tetragonal Sr3GeO5 (100) surface [No. 130] / ML-DFT (r2SCAN) / ionisation energy: 3.49 eV
hexagonal cadmium selenide (CdSe) [No. 186], (11-20) facet / ML-r²SCAN+D4 / ionisation energy: 6.01 eV
orthorhombic cesium antimonide (Cs2Sb) [No. 62], (010) facet / ML-DFT (r2SCAN) / ionisation energy: 1.85 eV
PbCo2F6 [P-31m], (10-11) surface / ML-DFT (r2SCAN) / ionisation energy: 5.50 eV